Surrogate-model predictions

Calculations on a LuIr₂(111)/Ag₂BaS₂(0001) stack with surrogate r2SCAN+rVV10 (remark: this method failed a lab check: work of separation) yield a work of separation of 2.35 J/m².
Calculations on P213 CoSi(110) on Fm-3m Li2Se(110) with surrogate r2SCAN+rVV10 (remark: this method failed a lab check: work of separation) yield a work of separation of 1.03 J/m².